Surrogate-model predictions

R-3m CdCl2(0001) on I4/m Ga2Te5(121) by surrogate r2SCAN+rVV10 => work of separation W_sep 0.19 J/m2